Estimates from a network trained on simulations for real and hypothetical materials (not calculations)

Task: estimate the ML-r2SCAN meta-GGA result for a neutral missing O atom (v_O) in B2GaInO6 (R-3) (under oxygen-rich conditions).
Answer: defect formation energy 5.95 eV

Task: estimate the ML-r2SCAN meta-GGA result for a neutral missing Bi atom (v_Bi) in BBiMnY2 (Cmm2) (under bismuth-rich conditions).
Answer: defect formation energy 3.48 eV

Q: What does ML-r2SCAN+rVV10 give for a neutral S vacancy in Se5CuS8 (P-1) (S-rich)?
A: The defect formation energy is 0.29 eV.

Q: What does ML-r2SCAN+rVV10 give for a neutral missing Fe atom (v_Fe) in Fe6GaInSb8 (P-1) (under iron-rich conditions)?
A: The defect formation energy is 0.38 eV.

Q: What does ML-HSE06 hybrid DFT give for a neutral S vacancy in SmGaS3 (Pnma) (S-rich)?
A: The defect formation energy is 2.69 eV.

Q: What does ML-r2SCAN meta-GGA give for a neutral In vacancy in Ba2PtIn6 (Imm2) (In-rich)?
A: The defect formation energy is 0.87 eV.

Task: estimate the ML-r2SCAN meta-GGA result for a neutral missing Mo atom (v_Mo) in mercury(II) molybdate (HgMoO4) (C2/c) (under molybdenum-rich conditions).
Answer: defect formation energy 11.68 eV

Q: What does ML-r2SCAN+rVV10 give for a neutral missing Se atom (v_Se) in BaSe5Zn4 (P-4m2) (under selenium-rich conditions)?
A: The defect formation energy is 3.20 eV.